Machine-learning estimates, not calculations

Q: What does ML-r2SCAN+rVV10 give for the cubic ScSe (100)/hexagonal VB2 (10-12) interface?
A: The ideal work of separation is 2.21 J/m2.

Q: What does ML-r2SCAN+rVV10 give for the NaTl-type LiGa (111)/cubic LaRh2 (110) interface?
A: The ideal work of separation is 2.3 J/m2.